MgPbCs2 in Pbcm, orthorhombic
functional: ML-r2SCAN+rVV10
predicted band gap: 0.29 eV